Surrogate-model predictions

We ran ML-r2SCAN+rVV10 on orthorhombic AuSn4(001) grown on tetragonal Ta2Se(001) and found that its work of separation is 0.49 J/m².
When cubic Al(111) grown on rhombohedral LaAlO3(0001) is calculated with ML-r2SCAN+rVV10 (remark: this method failed a lab check: work of separation), the work of separation is 1.34 J/m².
When Fm-3m VN(100) on Fm-3m RbCl(100) is calculated with ML-r2SCAN+rVV10 (remark: this method failed a lab check: work of separation), the work of separation is 0.36 J/m².
When cubic MgAl2O4(100) grown on tetragonal InGaAs2(001) [zincblende (100)] is calculated with ML-r2SCAN+rVV10, the work of separation is 1.27 J/m².